Estimated by a model fitted to DFT

Fm-3m NaF(100) on I4/mmm OsAl2(101) by ML-r2SCAN+rVV10 => work of separation 0.8 J/m²